Compound & Functional & Remark & Elastic modulus (E) [GPa] \\
\hline
amorphous Ta4B86P10 & ML-r²SCAN & a learned potential made the glass; the modulus is about 15% above a fully relaxed glass's & 223 \\
amorphous Sr48Al45Hf7 oxide & ML-r²SCAN+rVV10 & a learned potential made the glass & 78 \\